Estimated by a model fitted to DFT

{"formula": "tetragonal GeO₂", "case": "W_{Ge}-Crᵢ complex", "xc": "ML-estimated DFT-HSE06", "Eb ((W_{Ge}–Crᵢ)• from W_{Ge}× + Crᵢ•, positive means attraction) [eV]": 1.02}
{"formula": "low quartz (SiO₂)", "case": "As_{Si}-Hf_{Si} complex", "xc": "ML-predicted DFT-HSE06", "Eb ((As_{Si}–Hf_{Si})′ from As_{Si}′ + Hf_{Si}×, positive means attraction) [eV]": 0.81}
{"formula": "zircon (ZrSiO₄)", "case": "Nb_{Si}-Nb_{Zr} complex", "xc": "ML-estimated DFT-HSE06", "Eb (neutral defects, positive means attraction) [eV]": 0.61}
{"formula": "bixbyite In₂O₃", "sg": "Ia3̄, cubic", "case": "N_{O}-Cᵢ complex", "xc": "ML-predicted DFT-HSE06", "Eb (n-type limit, EF = Ec, positive means attraction) [eV]": 1.96}
{"formula": "corundum (Al₂O₃)", "case": "Hf_{Al}-Coᵢ complex", "xc": "surrogate DFT-HSE06", "Eb ((Hf_{Al}–Coᵢ)••• from Hf_{Al}• + Coᵢ••, positive means attraction) [eV]": -0.83}
{"formula": "InGaZnO₄", "sg": "P2/m, monoclinic", "case": "V_{In}-Mnᵢ complex, alloy in an ordered configuration", "xc": "ML-estimated DFT-HSE06", "Eb (neutral defects, positive means attraction) [eV]": 7.19}
{"formula": "wurtzite GaN", "sg": "P63mc", "case": "C on N's site next to Y on Ga's site", "xc": "ML-predicted DFT-HSE06", "Eb ((C_{N}–Y_{Ga})′ from C_{N}′ + Y_{Ga}×, positive means attraction) [eV]": -0.43}
{"formula": "ferroelectric orthorhombic HfO₂", "case": "N_{O}-S_{O} complex", "xc": "ML-estimated DFT-HSE06", "Eb (Fermi level at the host's own trapped hole's level, positive means attraction) [eV]": -4.36}
{"formula": "m-ZrO₂", "case": "W_{Zr}-Crᵢ complex", "xc": "estimated DFT-HSE06", "Eb (n-type limit, EF = Ec, positive means attraction) [eV]": 0.87}
{"formula": "zinc-blende SiC", "case": "S_{C}-Sb_{Si} complex", "xc": "ML-DFT-HSE06", "Eb ((S_{C}–Sb_{Si})••• from S_{C}•• + Sb_{Si}•, positive means attraction) [eV]": -1.55}
{"formula": "Si", "case": "Sr_{Si}-Liᵢ complex", "xc": "surrogate DFT-HSE06", "Eb ((Sr_{Si}–Liᵢ)•• from Sr_{Si}• + Liᵢ•, positive means attraction) [eV]": 0.29}
{"formula": "beta-Ga₂O₃", "sg": "C2/m, monoclinic", "case": "As_{O}-Cl_{O} complex", "xc": "surrogate DFT-HSE06", "Eb ((As_{O}–Cl_{O})•• from As_{O}• + Cl_{O}•, positive means attraction) [eV]": -0.06}
{"formula": "AlN", "case": "Nb_{Al}-Coᵢ complex", "xc": "ML-predicted DFT-HSE06", "Eb (neutral defects, positive means attraction) [eV]": 1.12}
{"formula": "Ge", "case": "C_{Ge}-Pt_{Ge} complex", "xc": "ML-DFT-HSE06", "Eb ((C_{Ge}–Pt_{Ge})× from C_{Ge}× + Pt_{Ge}×, positive means attraction) [eV]": 0.45}
{"formula": "GaAs", "case": "Cl_{As}-N_{As} complex", "xc": "surrogate DFT-HSE06", "Eb ((Cl_{As}–N_{As})× from Cl_{As}× + N_{As}×, positive means attraction) [eV]": 0.38}
{"formula": "sinoite (Si₂N₂O)", "case": "Zn_{Si}-Niᵢ complex", "xc": "estimated DFT-HSE06", "Eb ((Zn_{Si}–Niᵢ)′′ from Zn_{Si}′′ + Niᵢ×, positive means attraction) [eV]": 0.48}
{"formula": "β-Si₃N₄", "case": "Ag_{Si}-Ca_{Si} complex", "xc": "surrogate DFT-HSE06", "Eb ((Ag_{Si}–Ca_{Si})′ from Ag_{Si}′ + Ca_{Si}×, positive means attraction) [eV]": 1.32}
{"formula": "C", "sg": "Fd3̄m, cubic", "case": "Se_{C}-Fᵢ complex", "xc": "estimated DFT-HSE06", "Eb (p-type limit, EF = Ev, positive means attraction) [eV]": 2.52}